Estimates, from a fitted model

Columns: ML-estimated atomic volume [Å³]; ML-estimated formation enthalpy [eV/at.]; ML-estimated bulk modulus [GPa]; ML-estimated total thermal conductivity [W/m·K]; ML-estimated polycrystalline Young's modulus [GPa]
Na3GdMn3P3O15 = 11.6 -2.62 99 2.4 110
tetragonal S₀.₂₅Se₀.₇₅ (I4/mmm) = 27 0.00 13.7 1.4 24
C₆H₅O₃N₀.₉Na₀.₁SF₄ = 11.2 -0.76 10.6 1.4 14
Ag₄AlSr₃ = 27 -0.25 39.5 25 45
Fe₂V₂BaSe₈ = 23 -0.87 34.0 0.9 43
Al₃CsS₂₁Se₈ = 27 -0.39 12.2 1.2 18
CoGe3 = 15.7 -0.11 118 16 160
K₃Au₅Sb = 27 -0.37 34.6 13 36
MnH9C3F2Cl3O2 = 12.3 -0.90 14.2 1.4 17
CeFe6Ge6 = 14.3 -0.30 143 2.7 210
FeK₂C₅N₆O = 18.0 -0.23 23.2 2.1 25
CaAlF6 = 13.9 -3.83 29.5 7.2 65
Si5H4 = 16.9 0.06 21.4 12 45
Au₃MgCe = 21 -0.70 92 15 80
TeH₆S₂O₉ = 10.8 -1.11 24.6 1.3 30
hexagonal BiKEu (P6̄2m) = 39 -0.87 22.6 1.4 34
MnH6C3IO3 = 12.7 -0.68 16.8 1.5 21
TiEuNaO₄ = 12.7 -3.18 117 3.5 150
Zr₂NaClF₁₁ = 16.1 -3.29 28.8 1.4 39
ZnKH₃N₂ = 12.6 -0.35 28.4 2.7 45
MoSnCo = 16.1 -0.03 166 8 180
Ca₃H₄Br₄ = 20 -1.51 22.2 2.7 36
Mo₀.₇₅Ti₀.₂₅ = 15.7 -0.14 220 79 240
Rh₀.₉Ir₀.₁ = 13.8 0.01 275 130 390
Sn₄Co₄Dy₈Ba₁₃O₃₇ = 15.0 -2.95 129 2.0 160
RbTe₂BiO₆ = 17.9 -1.35 34.9 0.9 49
Rb2SIr2O10 = 16.1 -1.25 33.2 2.0 46
monoclinic dysprosium(III) selenide (P2₁/c) = 25 -2.10 71 1.4 80
P4/nmm SrNiSeF = 17.8 -2.16 70 2.7 80
Zr₂InC₀.₂K₀.₈ = 25 -0.32 59 3.4 75
Co₄Ni₃ = 11.0 -0.04 190 130 220
HgPH3C5Br2Cl2 = 18.4 -0.12 10.4 1.3 13